Estimates, from a fitted model

ML-estimated hardness [gigapascals]
V<sub>3.8</sub>Ge<sub>0.2</sub> = 4.7
Dy<sub>2</sub>S<sub>0.25</sub>Se<sub>0.75</sub>O<sub>2</sub> (space group No. 164) = 6.1
HfAgS = 3.0
Ge1 La1 N1 = 5.8
AgGe (space group P63/mmc) = 2.0
TaPdWO = 8
Ne<sub>0.8</sub>Pd<sub>0.2</sub> = 0.9
Ho1 S1 Zr1 = 4.8
Ca1 Pd1 Sn1 = 3.9